Surrogate-model predictions

ML-estimated HSE06 predicts that the Si_Ga-V_Ga pair in wurtzite GaN (remark: shallow levels aren't counted) has a thermodynamic -1/-2 level above the valence band of 1.88 eV. ML-estimated HSE06 predicts that the first-neighbour pair formed by a single Be interstitial and the Ge vacancy in diamond-cubic Ge (Fd-3m) (remark: shallow levels aren't counted) has a ε(0/-1) above the valence band maximum of 0.21 eV. surrogate HSE06 gives a complex of Nb at a site normally held by Si and C at an interstitial site at nearest-neighbour separation in zircon-type ZrSiO4 (remark: shallow levels aren't counted) a +1/0 level relative to the VBM of 3.82 eV. estimated HSE06 gives the Y_Mo-C_i pair in bulk 2H-MoS2 (remark: shallow levels aren't counted) a ε(+1/0) − E_V of 0.2 eV. ML-HSE06 gives Re on the Hf site beside N substituting for O in monoclinic HfO2 (remark: shallow levels aren't counted) a thermodynamic charge transition level (-1/-2) from the valence band of 5.11 eV. estimated HSE06 gives Re occupying one Ga site adjacent to the Ga interstitial in beta-Ga2O3 (remark: shallow levels aren't counted) a thermodynamic charge transition level (+1/-1) from the valence band of 4.06 eV. ML-predicted HSE06 gives P at a site normally held by O adjacent to Na substituting for Si in alpha-quartz SiO2 (remark: shallow levels aren't counted) a thermodynamic +1/0 level above the valence band of 2.86 eV. ML-predicted HSE06 gives the Nb-on-Zr substitution paired with a single O atom replacing Zr at nearest-neighbour distance in m-ZrO2 (remark: shallow levels aren't counted) a -2/-3 level relative to the VBM of 4.08 eV.